ML-r²SCAN gives monoclinic O5TeY2 in C2/m a predicted band gap of 2.86 eV.
ML-r²SCAN+rVV10 predicts that Sb0.16Te0.61Se0.23 glass (remark: a learned potential made the glass) has a formation energy of 0.03 eV/atom.